Estimates, from a fitted model

# ML-estimated forbidden gap [electron-volts]; ML-estimated temperature of fusion [K]; ML-estimated Young's modulus [GPa]
Cs2Co5H8Cl8O6: 3.6, 710, 30.9
Na2Sm2Ge3Se9: 2.0, 1091, 41.7
LiYGeS4: 3.0, 1243, 58
Ge13Sb10: 0.56, 679, 77
NaAgAs1.2P0.8S4: 2.5, 763, 30.0
SrZn3S4: 3.3, 1569, 78
Nb0.99Ta0.01AgS2O7: 3.0, 887, 65
Cs4Cu3Bi9S8.5Se8.5: 0.49, 1009, 46.9
Aea2 K2Hg3(SnO4)2: 2.6, 1100, 65
LaAgF4: 5.3, 1145, 67
AgZnAsS3: 2.1, 905, 48.8
Tl3Sb2I9: 1.9, 641, 19.3
Ba3GdGaS6: 3.1, 1672, 66
RbPb2Cl5: 4.4, 745, 23.7
LiLuS2: 3.7, 1888, 86
Eu2SiGe2S6O: 2.3, 1242, 57